Estimates from a network trained on simulations for known or invented materials (not first-principles results).

Cmcm BaPd(010) on Fm-3m Na2Se(110) by ML-r²SCAN+rVV10 with HSE06 band edges (remark: this method failed a lab check) → n-type barrier height 0.2 eV